According to ML-r2SCAN meta-GGA, Ba3As14 (P21/c, no. 14) has a predicted band gap volume deformation potential of 1.85 eV.
At the ML-r2SCAN meta-GGA level, Bi7V3O18 (P1) shows a predicted band gap volume deformation potential of 2.71 eV.
At the ML-r2SCAN meta-GGA level, Ba3HoRhO6 (R-3c) (remark: 4f levels left out) shows a predicted band gap volume deformation potential of -1.82 eV.
According to ML-r2SCAN+U, YCuNaF6 (P-31c, no. 163) has a predicted band gap volume deformation potential of 0.90 eV.
At the ML-r2SCAN+U level, MgMn5O8 (I-4m2, no. 119) shows a predicted band gap volume deformation potential of 2.05 eV.
At the ML-r2SCAN+U level, Sc2InSbO6 (R3, no. 146) shows a predicted band gap volume deformation potential of -0.11 eV.
At the ML-r2SCAN+rVV10 level, CdYAgS3 (C2/m, no. 12) shows a predicted band gap volume deformation potential of 2.00 eV.
According to ML-r2SCAN meta-GGA, SrHfV2O8 (P-3m1, no. 164) has a predicted band gap volume deformation potential of -0.97 eV.